Calculated results with some random noise added

approximate HSE06 run on 4H-SiC, Be at a site normally held by Si paired with the Sc-on-Si substitution at nearest-neighbour distance (remark: Be_Si–Sc_Si can rearrange into a lower defect) finished: binding energy (positive if they attract) (Be_Si(-1) + Sc_Si(-1) → Be_Si–Sc_Si(-2)) = -0.02 eV
approximate HSE06 run on baddeleyite-type HfO2, N on O's site next to Si on Hf's site finished: binding energy of the complex formed via N_O(+2) + Si_Hf(0) → N_O–Si_Hf(+2) = 1.97 eV
approximate HSE06 run on β-Si3N4, P on Si's site next to Ti on Si's site (remark: some electrons of P_Si–Ti_Si(-4) may be the host's own; P_Si–Ti_Si(-4) may not be converged; some electrons of P_Si(-3) may be the host's own) finished: binding energy (positive if they attract) (P_Si(-3) + Ti_Si(-1) → P_Si–Ti_Si(-4)) = -0.66 eV
approximate HSE06 run on diamond, 1NN complex of substitutional S on the C site with the S-on-C substitution finished: binding energy (positive if they attract) (S_C(0) + S_C(0) → S_C–S_C(0)) = 1.48 eV
approximate HSE06 run on β-Ga2O3, H_i defect immediately neighbouring substitutional In on the Ga site finished: binding energy (positive if they attract) (Fermi level at the conduction band's bottom) = 0.1 eV
approximate HSE06 run on crystalline InGaZnO4, with Ga and Zn ordered in rows, nearest-neighbor pair of zinc at a gallium site and aluminum replacing a gallium atom finished: binding energy, neutral complex from neutral partners = 0.65 eV
approximate HSE06 run on wurtzite GaN (space group P63mc), C atom occupying a Ga site paired with Mg substituting for Ga finished: binding energy at E_F = the valence band's top = 1.13 eV
approximate HSE06 run on wurtzite AlN, S on N's site next to a vacancy of N finished: energy lowering upon pairing, S_N(0) + v_N(-2) → S_N–v_N(-2) = 2.06 eV
approximate HSE06 run on bixbyite In2O3, single F interstitial in the first coordination shell of Sn on the In sublattice (remark: Sn_In–F_i(+1) is lower with its parts further apart; F_i can rearrange into a lower defect) finished: binding energy (positive if they attract) (Sn_In(+1) + F_i(0) → Sn_In–F_i(+1)) = 0.06 eV
approximate HSE06 run on CuAu-I ordered InGaAs2, single S atom replacing As and Sn on the In sublattice side by side, an ordered alloy finished: energy released by the reaction S_As(+1) + Sn_In(+1) → S_As–Sn_In(+2) = -0.71 eV
approximate HSE06 run on Si-I, Al on Si's site next to In on Si's site finished: association energy for Al_Si(-1) + In_Si(0) + h⁺ → Al_Si–In_Si(0) = 0.87 eV
approximate HSE06 run on rutile SnO2, one Sb atom in place of a host Sn atom in the first coordination shell of Zn occupying one Sn site finished: binding energy (positive if they attract) (Sb_Sn(+1) + Zn_Sn(-2) → Sb_Sn–Zn_Sn(-1)) = 0.97 eV
approximate HSE06 run on alpha-quartz GeO2 (space group P3121), Hf_Ge-V_Ge pair (remark: Hf_Ge–v_Ge(-2) can rearrange into a lower defect; v_Ge can rearrange into a lower defect) finished: fixed-charge binding energy (q = -2) = 1.49 eV
approximate HSE06 run on Si2N2O (space group Cmc21), 1NN complex of C substituting for N with a single Al atom replacing Si (remark: the host may rearrange around Al_Si–C_N(+2)) finished: binding energy (Fermi level at the valence band's top) = 1.73 eV
approximate HSE06 run on alpha-quartz SiO2 (space group P3221), F on O's site next to a vacancy of Si (remark: the host may rearrange around v_Si(-2)) finished: association energy for F_O(+1) + v_Si(-2) → F_O–v_Si(-1) = 5.16 eV
approximate HSE06 run on zinc-blende InP, substitutional Zn on the In site in the first coordination shell of the P_In substitutional defect finished: E_B (neutral) = 1.28 eV